Estimated by a model fitted to DFT

- orthorhombic ScSi(111)/cubic ZrC(100) junction: estimated r2SCAN+rVV10 work of separation per unit area 2.2 J m-2
- cubic YSe(100)/half-Heusler VFeSb(100) junction: estimated r2SCAN+rVV10 (remark: this method failed a lab check: work of separation) work of separation per unit area 2.2 J m-2
- rock-salt PaAs(100)/L12 ScRh3(111) junction: estimated r2SCAN+rVV10 work of separation per unit area 3.6 J m-2
- orthorhombic MoP2(111)/hexagonal VB2(10-11) junction: estimated r2SCAN+rVV10 work of separation per unit area 2.7 J m-2
- cubic GaSb(110)/orthorhombic Zn2SnO4(100) [spinel (110)] junction: estimated r2SCAN+rVV10 work of separation per unit area 1.1 J m-2
- C49 ZrSi2(010)/L12 NbIr3(100) junction: estimated r2SCAN+rVV10 work of separation per unit area 5.6 J m-2
- P63/mmc AuSn(0001) on Pnma NaMgF3(001): estimated r2SCAN+rVV10 (remark: this method failed a lab check: work of separation) work of separation per unit area 0.3 J m-2
- 1T-PtTe2(0001)/orthorhombic PdGe(011) junction: estimated r2SCAN+rVV10 work of separation per unit area 0.9 J m-2